Estimates, from a fitted model

Columns: ML-estimated elastic constant C44 [gigapascals]; ML-estimated melting point T_m [K]; ML-estimated energy of formation [eV/atom]; ML-estimated thermal conductivity [W/(cm K)]; ML-estimated characteristic Debye temperature [K]
Sr(HO)2 12.0 1000 -2.0 0.081 337
Sn0.75Ge0.25 33.3 600 0.00 0.058 229
Mn0.2Cr0.8 103 1900 0.00 0.168 548
Pb3CdNb2S9 24.5 1200 -0.79 0.0066 215
Na1.64Al0.36 6.3 430 0.03 0.391 199
NaMgCl3 13.7 780 -2.2 0.0165 299
Li2GdB2C 50 1600 -0.45 0.095 496
Pb3MgNb2S9 26.7 1200 -0.9 0.0068 234
Ru3Pb 73 1600 0.29 0.155 253
Al3In3Co 37.3 840 -0.15 0.345 299
Er2O2(PbN2) 45.7 1700 -2.0 0.0327 297
Mo3Sb5.1Te1.9 76 1500 -0.19 0.0429 288
CsI0.96F0.04 7.0 880 -1.8 0.0084 124
DyP3 36.9 1500 -0.9 0.0310 343
K2Ca2CoBr2F6 17.4 1100 -3.1 0.0144 307
TiCr0.2W1.8O8 30.8 1500 -2.4 0.0321 348
Cd0.01Ba0.99S 19.0 2300 -2.4 0.0411 240
potassium hexabromopalladate(IV) (K2PdBr6) 8.9 690 -1.1 0.0078 142
AlRh3 136 1800 -0.52 0.288 380
Pd0.06Mn0.94O2 105 1700 -1.7 0.144 626
Ba6Ce2V2Os4O23 38.8 1700 -2.6 0.0166 316
Sr0.03Pr1.97CuO4 53 2000 -2.9 0.0408 403
Zn0.9Ni0.1CrFeO4 (Fd-3m) 85 1800 -2.0 0.066 548
CeTc3 37.4 1700 -0.13 0.118 208